Estimates for ideal, clean interfaces

surrogate r2SCAN+rVV10 run on film of ZrNi3(10-10) (P63/mmc) on Bi2GeO5(110) (Cmc21) (remark: this method failed a lab check: work of separation) finished: work of separation = 2.9 J/m²
surrogate r2SCAN+rVV10 run on film of iron(110) (Im-3m) on Pt2B(10-10) (P63/mmc) finished: work of separation = 4.4 J/m²